amorphous Ga–Ge–Sb (55 at.% Ga, 14 at.% Ge and 31 at.% Sb) by ML-r²SCAN (remark: a learned potential made the glass) → static relative permittivity 24.4
amorphous Hf₀.₃₇Al₀.₃₄Si₀.₁₅Sc₀.₁₄Ox by ML-r²SCAN (remark: a learned potential made the glass) → static relative permittivity 12.8
amorphous Ge46Se23Ba31 by ML-r²SCAN (remark: a learned potential made the glass) → static relative permittivity 19.8
amorphous Si₀.₇₁Ta₀.₂₉Ox by ML-r²SCAN (remark: a learned potential made the glass) → static relative permittivity 6.31
amorphous Si44Ge30In26 oxide by ML-r²SCAN (remark: a learned potential made the glass) → static relative permittivity 7.15
amorphous indium zinc gallium oxide (In₀.₅₉Zn₀.₂₈Ga₀.₁₃O₁.₃₆) by ML-r²SCAN (remark: a learned potential made the glass) → static relative permittivity 14.9
amorphous hafnium titanium yttrium aluminum oxynitride (Hf₀.₄₅Ti₀.₂₇Y₀.₁₇Al₀.₁₁O₁.₆₇₁N₀.₁₂₆) by ML-r²SCAN (remark: a learned potential made the glass) → static relative permittivity 20.8
amorphous Zn₀.₆₁Ge₀.₃₅Al₀.₀₄Ox by ML-r²SCAN (remark: a learned potential made the glass) → static relative permittivity 10.9
amorphous H45Al32Y23 oxide by ML-r²SCAN (remark: a learned potential made the glass) → static relative permittivity 10.1
amorphous InMgOx (In:Mg = 77:23) by ML-r²SCAN (remark: a learned potential made the glass) → static relative permittivity 14.8
amorphous La₀.₄₈Nb₀.₂₆Ti₀.₂₆Ox by ML-r²SCAN (remark: a learned potential made the glass) → static relative permittivity 23.9
amorphous Ga94Ba6 oxide by ML-r²SCAN (remark: a learned potential made the glass) → static relative permittivity 11.2